Estimated by a model fitted to DFT

With ML-predicted DFT-HSE06, we obtain for the complex formed by interstitial copper and interstitial copper in tetragonal rutile tin dioxide a pairing energy for Cu_i[+1] + Cu_i[+1] ⇌ (Cu_i-Cu_i)[+2] (isolated defects minus complex) of 0.13 eV.

With ML-DFT-HSE06, we obtain for the complex formed by gallium-site boron and gallium-site iron in monoclinic gallium oxide a pairing energy for B_Ga[0] + Fe_Ga[+1] ⇌ (B_Ga-Fe_Ga)[+1] (isolated defects minus complex) of 0.24 eV.

With ML-predicted DFT-HSE06, we obtain for the complex formed by an antimony vacancy and interstitial carbon in gallium antimonide-I a pairing energy for V_Sb[−1] + C_i[0] ⇌ (V_Sb-C_i)[−1] (isolated defects minus complex) of 2.06 eV.

Calculations on the complex formed by indium-site titanium and interstitial chromium in bixbyite indium oxide [No. 206] with estimated DFT-HSE06 yield a pairing energy for Fermi level at the host's own trapped hole's level (isolated defects minus complex) of -0.83 eV.

With ML-estimated DFT-HSE06, we obtain for interstitial Li next to interstitial O in diamond-cubic Ge [Fd-3m] a pairing energy for neutral pair from neutral constituents (isolated defects minus complex) of 0.38 eV.

Calculations on the complex formed by silicon-site beryllium and interstitial lithium in 4H-silicon carbide with ML-DFT-HSE06 yield a pairing energy for Be_Si[−1] + Li_i[+1] ⇌ (Be_Si-Li_i)[0] (isolated defects minus complex) of 1.46 eV.

Calculations on Sc on Si's site next to Se on O's site in α-quartz SiO2 [P3221] with surrogate DFT-HSE06 yield a pairing energy for Sc_Si[+1] + Se_O[+2] ⇌ (Sc_Si-Se_O)[+3] (isolated defects minus complex) of 4.57 eV.

Calculations on B on Hf's site next to Sr on Hf's site in monoclinic HfO2 [P21/c] with ML-predicted DFT-HSE06 yield a pairing energy for Fermi level at the host's own trapped hole's level (isolated defects minus complex) of 0.52 eV.

With ML-predicted DFT-HSE06, we obtain for the complex formed by antimony on a lattice site and zinc on a lattice site in silicon-I a pairing energy for Sb_Si[+1] + Zn_Si[−1] ⇌ (Sb_Si-Zn_Si)[0] (isolated defects minus complex) of 0.87 eV.

Calculations on the complex formed by gallium-site germanium and nitrogen-site selenium in hexagonal gallium nitride with ML-DFT-HSE06 yield a pairing energy for neutral pair from neutral constituents (isolated defects minus complex) of -0.7 eV.

With ML-estimated DFT-HSE06, we obtain for the complex formed by interstitial manganese and interstitial nitrogen in cubic diamond (carbon) a pairing energy for Mn_i[+2] + N_i[0] ⇌ (Mn_i-N_i)[+2] (isolated defects minus complex) of 2.87 eV.

Calculations on Nb on Al's site next to a vacancy of O in alpha-Al2O3 [R-3c] with ML-DFT-HSE06 yield a pairing energy for Nb_Al[+1] + V_O[0] ⇌ (Nb_Al-V_O)[+1] (isolated defects minus complex) of 1.42 eV.

Calculations on the complex formed by nitrogen-site iodine and aluminum-site scandium in wurtzite aluminum nitride [No. 186] with ML-predicted DFT-HSE06 yield a pairing energy for neutral pair from neutral constituents (isolated defects minus complex) of 0.5 eV.

Calculations on the complex formed by oxygen-site tellurium and oxygen-site tellurium in monoclinic zirconia [No. 14] with ML-DFT-HSE06 yield a pairing energy for Te_O[+2] + Te_O[+4] ⇌ (Te_O-Te_O)[+6] (isolated defects minus complex) of 0.33 eV.

With surrogate DFT-HSE06, we obtain for the complex formed by a zinc vacancy and interstitial potassium in wurtzite zinc oxide a pairing energy for V_Zn[−1] + K_i[+1] ⇌ (V_Zn-K_i)[0] (isolated defects minus complex) of 1.83 eV.

Calculations on the complex formed by indium-site gallium and indium-site tungsten in zincblende indium phosphide with ML-DFT-HSE06 yield a pairing energy for Ga_In[0] + W_In[+2] ⇌ (Ga_In-W_In)[+2] (isolated defects minus complex) of 0 eV.